## AlGd3S6 [Pnnm]
ML-r²SCAN results
formation enthalpy: -2.1 eV per atom

## Mg2Sc2C [P-3m1]
ML-r²SCAN results
formation enthalpy: -0.4 eV per atom

## V2BiGdO8 [I-4m2]
ML-HSE06 results
formation enthalpy: -2.5 eV per atom

## MgSrO2 [Pnma]
ML-r²SCAN results
formation enthalpy: -2.9 eV per atom